Learned estimates of DFT results for possibly hypothetical materials (not calculations):

crystal, space group, case, theory, remark, (0/−) acceptor level above the valence band [eV]
orthorhombic RuTe2, Pnnm, N dopant on a Te site (N_Te), ML-HSE06 hybrid DFT, further charges may be stable, 0.55
Sc3CuSnSe7, P63, Sc on Sn's site, ML-DD-RSH-CAM, further charges may be stable, 0.33
BaSb2O6, P-31m, Si on Sb's site, ML-r2SCAN with HSE06 band edges, further charges may be stable, 2.23
monoclinic ZnSiO3, C2/c, Li dopant on a Zn site (Li_Zn), ML-HSE06 hybrid DFT, further charges may be stable, 0.82
As2Se3, P21/c, B on As's site, ML-r2SCAN+rVV10 with HSE06 band edges, further charges may be stable, 1.63
orthorhombic MoO3, Pnma, Nb dopant on a Mo site (Nb_Mo), ML-r2SCAN+rVV10 with HSE06 band edges, further charges may be stable, 1.51
tetragonal BaS3, P-421m, N dopant on a S site (N_S), ML-HSE06 hybrid DFT, further charges may be stable, 1.73
rhombohedral WBSe3, R3m, N dopant on a Se site (N_Se), ML-r2SCAN+rVV10 with HSE06 band edges, further charges may be stable, 0.32
hexagonal Si3N4, P63/m, P dopant on a Si site (P_Si), ML-r2SCAN meta-GGA, further charges may be stable, 4.10
tetragonal Hf2Sc2SnMoO12, P4/mnc, Sc antisite on the Hf site (Sc_Hf), ML-r2SCAN with HSE06 band edges, further charges may be stable, 0.72
K3Al2Sb3, P21/m, Ge on Sb's site, ML-HSE06 hybrid DFT, further charges may be stable, 0.34
orthorhombic SrPr2O4, Pnma, O vacancy (V_O), ML-r2SCAN with HSE06 band edges, further charges may be stable; 4f levels left out, 4.65